These calculated values have been blurred a little, so none is exact

4H-SiC in P63mc, Cl on C's site / approximate HSE06 / (+/0) donor level above the valence band 2.23 eV
hafnium zirconate in #7, (H_i + V_O) complex, alloy in an ordered configuration / approximate HSE06 (remark: the atom fills the vacancy) / (+/−) transition level above the valence band 4.53 eV
monoclinic hafnium dioxide, Zr interstitial migration, +4 charge state / approximate r2SCAN / migration barrier height along [1 0 0] 2.42 eV
beta-Ga2O3 in C2/m, Ge on Ga's site next to Zr on Ga's site / approximate HSE06 (remark: at or just beyond a band edge in HSE06) / (2+/0) transition level below the conduction band -0.21 eV
A-lanthanum(III) oxide, (Y_La + Hf_La) complex / approximate HSE06 / binding energy (Hf_La′ + Y_La^{×} ⇌ (Hf_La–Y_La)′, positive means attraction) 0.28 eV
alpha-quartz silicon dioxide, (Cu_i + C_O) complex / approximate HSE06 / binding energy (C_O′′ + Cu_i^{•} ⇌ (C_O–Cu_i)′, positive means attraction) 3.27 eV
rutile stannic oxide, (N_O + Ga_Sn) complex / approximate HSE06 (remark: Ga_Sn–N_O(+4) may not be converged; N_O(+5) can rearrange into a lower defect; N_O(+5) may not be converged; the host may rearrange around N_O(+5)) / binding energy (p-type limit, EF = Ev, positive means attraction) 4.17 eV